Approximate values from a learned model for known or invented materials (not calculations):

an ML model of a dielectric-dependent hybrid with spin–orbit coupling predicts that PbSnO3/SrHf0.75Sn0.25O3 on PbSnO3(001) (remark: this method failed a lab check) has an Ec(SrHf0.75Sn0.25O3) - Ec(PbSnO3) of 2.58 eV.
ML-r2SCAN+rVV10 gives the (201) surface of BaIn2P2 (space group P2/m) an ionisation energy of 3.50 eV.